Estimated by a model fitted to DFT

surrogate r2SCAN+rVV10 gives Fdd2 PdF4(100) on P42/mnm ZnF2(101) a work per unit area to separate the interface into two free surfaces of 1 J/m2.

surrogate r2SCAN+rVV10 gives P21/m In6S7(100) on top of P4/nmm LaCuOSe(100) a work per unit area to separate the interface into two free surfaces of 1.1 J/m2.

surrogate r2SCAN+rVV10 gives Pm-3m ScAl3(111) on top of Pnma LaBO3(011) (remark: this method failed a lab check: work of separation) a work per unit area to separate the interface into two free surfaces of 1.2 J/m2.

surrogate r2SCAN+rVV10 predicts that Fm-3m Cu(111) on I-42d CuAlS2(101) (remark: this method failed a lab check: work of separation) has a work per unit area to separate the interface into two free surfaces of 1.2 J/m2.

surrogate r2SCAN+rVV10 gives P4/nmm BiOCl(001) on Pnma YScO3(100) a work per unit area to separate the interface into two free surfaces of 0.4 J/m2.

surrogate r2SCAN+rVV10 predicts that Pm-3m YZn(100) on Fm-3m SrCl2(110) (remark: this method failed a lab check: work of separation) has a work per unit area to separate the interface into two free surfaces of 0.7 J/m2.

surrogate r2SCAN+rVV10 predicts that P63/mcm Hf5Ge3(10-10) on top of P63/mmc Ti2InN(0001) has a work per unit area to separate the interface into two free surfaces of 4.3 J/m2.

surrogate r2SCAN+rVV10 predicts that I4/mmm Gd2BiO2(101) on top of C2/m NbTe2(10-1) has a work per unit area to separate the interface into two free surfaces of 0.6 J/m2.

surrogate r2SCAN+rVV10 predicts that the Li(110)–rutile-structured GeO2(110) interface (remark: this method failed a lab check: a work of adhesion's change between two substrates) has a reversible work per unit area to separate the interface into two free surfaces of 2.4 J/m2.

surrogate r2SCAN+rVV10 gives Fm-3m PrH2(111) on top of Pm-3m ScPt3(100) a work per unit area to separate the interface into two free surfaces of 3.2 J/m2.

surrogate r2SCAN+rVV10 predicts that Fm-3m Co2MnSi(211) on F-43m CuCl(100) (remark: this method failed a lab check: work of separation) has a work per unit area to separate the interface into two free surfaces of 1.7 J/m2.

surrogate r2SCAN+rVV10 predicts that P63/mmc BN(0001) on top of R-3c InF3(0001) has a work per unit area to separate the interface into two free surfaces of 0.3 J/m2.

surrogate r2SCAN+rVV10 predicts that R-3m PtCoO2(0001) on top of P-3m1 PtTe2(0001) has a work per unit area to separate the interface into two free surfaces of 2.9 J/m2.

surrogate r2SCAN+rVV10 predicts that P4mm BaTiO3(100) on P42/mnm MgSb2O6(100) has a work per unit area to separate the interface into two free surfaces of 0.8 J/m2.

surrogate r2SCAN+rVV10 predicts that Fm-3m LaSb(100) on top of I4/mmm NbGa3(101) has a work per unit area to separate the interface into two free surfaces of 1.7 J/m2.

surrogate r2SCAN+rVV10 gives Fm-3m Ba2MgWO6(111) on top of R-3 CaPtF6(01-12) a work per unit area to separate the interface into two free surfaces of 0.9 J/m2.